Surrogate-model predictions

Cc Cu2SiS3(010) on Fddd Sc2S3(001) / ML-r²SCAN+rVV10 / separation work: 1.24 J/m^2
NbB (111) [Cmcm] on Co<sub>2</sub>Si (101) [Pnma] / ML-r²SCAN+rVV10 / separation work: 5.38 J/m^2
HoS (100) [Fm-3m] on ZrTe<sub>5</sub> (010) [Cmcm] / ML-r²SCAN+rVV10 / separation work: 0.66 J/m^2
PdF<sub>4</sub> (100) [Fdd2] on La<sub>4</sub>Ti<sub>3</sub>O<sub>12</sub> (0001) [R-3] / ML-r²SCAN+rVV10 / separation work: 1.79 J/m^2
CoSi (100) [P2<sub>1</sub>3] on IrGe<sub>4</sub> (10-11) [P3<sub>1</sub>21] / ML-r²SCAN+rVV10 / separation work: 2.4 J/m^2
HfB<sub>12</sub> (111) [Fm-3m] on TlSbTe<sub>2</sub> (01-12) [R-3m] / ML-r²SCAN+rVV10 (remark: this method failed a lab check: work of separation) / separation work: 1.03 J/m^2
ThRh<sub>3</sub> (100) [Pm-3m] on RuB<sub>2</sub> (110) [Pmmn] / ML-r²SCAN+rVV10 / separation work: 4.69 J/m^2
R-3m RbHoO2(10-14) on P63/mmc WSe2(0001) / ML-r²SCAN+rVV10 / separation work: 0.41 J/m^2